Q: What does ML-r2SCAN meta-GGA give for Ga4Ni4SrY (R-3m)?
A: The magnetic moment is 0.00 μB per atom.